According to ML-RPBE, the (10-1) face of monoclinic LiNiSbO4 (P21/m, monoclinic) has an E_ads of HCOO (RPBE) of -0.4 eV. At the ML-r²SCAN level, cubic Ti6Ga5Fe9 (Fm-3m, cubic) shows a mean linear CTE at 300 K of 10 ppm/K. At the ML-PBEsol level, the (101) face of tetragonal IrZn4 (I4/m, tetragonal) shows a workfunction of 4.2 eV. At the ML-r2SCAN+rVV10 level, the (100) surface of La3Ge3Cl2 (C2/m) shows a workfunction of 3.7 eV. According to ML-r²SCAN, K and Nb on each other's sites in K3NbTe4 (I-43m) (charge: 0) has a site-exchange energy for two neighboring atoms of 3.2 eV. According to ML-r2SCAN+rVV10, amorphous In80Al10Ga10 oxide (remark: a learned potential made the glass) has a formation energy E_f of -1.9 eV atom⁻¹. At the ML-r2SCAN+rVV10 level, monoclinic FrK2Na3Br6 (C2/m, monoclinic) shows an average electron effective mass of 0.4 m₀. At the ML-r2SCAN+rVV10 level, ZrInBi2 (R-3m) shows a ħω_p of 5.0 eV. According to ML-r²SCAN, the (310) face of tetragonal TlGaTi4O10 (I4/m, tetragonal) has a specific surface energy of 0.8 J/m^2. According to ML-r²SCAN, rhombohedral Ba6MnNb4O18 (R-3m, rhombohedral) has a formation enthalpy of -3.1 eV atom⁻¹. According to ML-r2SCAN+rVV10, the (010) face of orthorhombic Nb3Br6F (Cmce, orthorhombic) has an E_vac − E_VBM of 5.3 eV. According to ML-r²SCAN, the (10-1) face of monoclinic Pd5Zr3 (C2/c, monoclinic) has a specific surface energy of 1.8 J/m^2. According to ML-HSE06, NaTlSnO4 (Pmc21) has an estimated E_gap of 2.2 eV. According to ML-r2SCAN+rVV10 with HSE06 band edges, Cu(001) on NaF(001) (rock salt structure) has a Schottky barrier to the conduction band of 4.0 eV. At the ML-r2SCAN+rVV10 with HSE06 band edges level, monolayer MoSe2 on Pb(110) (remark: this method failed a lab check) shows a Schottky barrier to the conduction band of 0.5 eV. At the ML-r2SCAN+rVV10 level, double-layer ThNBr (remark: this method failed a lab check) shows a separation energy per unit area of 0.37 J/m^2. According to ML-r²SCAN, amorphous Fe77P16Au3Hf4 (remark: a learned potential made the glass) has a material density of 8.1 g/cc. According to ML-HSE06+SOC, the InAs0.1875P0.8125/CdS0.625Te0.375 heterojunction, (001) orientation, at the in-plane lattice constant of GaSb (remark: this method failed a lab check) has a valence band offset ΔE_v (positive if lower in CdS0.625Te0.375) of 0.3 eV. At the ML-r²SCAN level, the (001) face of orthorhombic K4Zn3F10 (Cmce, orthorhombic) shows a specific surface energy of 0.4 J/m^2. According to ML-r²SCAN, rhombohedral Sr2O(GeN2) (R-3m, rhombohedral) (at 300 K) has a κ_lat without phonon-isotope scattering of 5 W/m·K. According to ML-r²SCAN, hexagonal AgSn5Se8 (P-6m2, hexagonal) has a bulk modulus K of 36 GPa. According to ML-r2SCAN with HSE06 band edges, an ErSb contact to Si (111), with interfacial O (remark: this method failed a lab check; 4f levels left out) has a Schottky barrier to the conduction band of 0.4 eV. At the ML-r2SCAN with HSE06 band edges level, lithium on the phosphorus site (Li_P) in orthorhombic (VO)2P2O7 (Pbcn, orthorhombic) (remark: further charges may be stable) shows an acceptor ionization energy (0/−) of 1.5 eV. At the ML-r²SCAN level, the (110) face of orthorhombic Ca4Rh (Cmce, orthorhombic) shows a specific surface energy of 0.5 J/m^2.